Compound & Symmetry & System & Functional & Remark & Ionization energy [eV] \\
\hline
(001)-oriented C18H17N3O2 surface & P-1 & from the bulk band edges & ML-r2SCAN & - & 5.3 \\
Sc2MgWO6 & P-1 & (110) surface, from the bulk band edges & ML-r2SCAN+U & - & 4.4 \\
Bi2Te3 & C2/m & (11-2) surface, from the bulk band edges & ML-HSE06 & - & 5.1 \\
LiNbTeO6 & R3 & (0001) surface, from the bulk band edges & ML-r2SCAN & - & 7.7 \\
(011)-oriented BaSO3 surface & P21/m & from the bulk band edges & ML-r2SCAN & - & 5.7 \\
(101)-oriented Li12Ca3CdRh4O22 surface & Ibam & from the bulk band edges & ML-r2SCAN & - & 5.2 \\
V8Sb7Te35Au5O4 & P-1 & (010) surface, from the bulk band edges & ML-r2SCAN & - & 5.1 \\
(01-12)-oriented TlBi7Ge6O24 surface & R3 & from the bulk band edges & ML-r2SCAN & - & 6.8 \\
(041)-oriented CsHoCoSe3 surface & Cmcm & from the bulk band edges & ML-HSE06 & 4f levels left out & 5.3 \\
(100)-oriented LaCrOS2 surface & Pnma & from the bulk band edges & ML-HSE06 & - & 5.7 \\
(130)-oriented Fr2PuO3 surface & Cmc21 & from the bulk band edges & ML-HSE06 & - & 3.5 \\
(310)-oriented Mg4VO5 surface & I4/m & from the bulk band edges & ML-r2SCAN+U & - & 2.4 \\
(101)-oriented P2S5 surface & C2/m & from the bulk band edges & ML-HSE06 & - & 6.8 \\
(103)-oriented Rb2TlTaSe4 surface & I-42m & from the bulk band edges & ML-r2SCAN+rVV10 & - & 4.9 \\
(001)-oriented Sr8CaCd3O12 surface & P-1 & from the bulk band edges & ML-HSE06 & - & 4.8 \\
(010)-oriented HgCuF4 surface & Cmmm & from the bulk band edges & ML-HSE06 & - & 8.7 \\
Sr2CuTeO6 & P-1 & (010) surface, from the bulk band edges & ML-r2SCAN & - & 5.0 \\
K2LiScP2 & Pma2 & (100) surface, from the bulk band edges & ML-r2SCAN+rVV10 & - & 2.6 \\
(101)-oriented BiAsO4 surface & I41/amd & from the bulk band edges & ML-r2SCAN & - & 6.3 \\
(001)-oriented Be2Al2Zn4Si3O16 surface & I41/amd & from the bulk band edges & ML-r2SCAN+rVV10 & - & 7.1 \\
(100)-oriented Li2WF6 surface & P42/mnm & from the bulk band edges & ML-HSE06 & - & 6.7 \\
(100)-oriented Mg2Sn2As3P surface & C2 & from the bulk band edges & ML-HSE06 & - & 5.6 \\
GaBiRh2O6 & R-3 & (11-20) surface, from the bulk band edges & ML-HSE06 & - & 6.1 \\
(01-12)-oriented Te4Mo3S5 surface & R3m & from the bulk band edges & ML-r2SCAN+rVV10 & - & 5.1 \\